Crystal; Space group; Functional; Shear modulus [GPa]
W3Rh6Pt8Ir4Mg3; No. 187; ML-r²SCAN; 119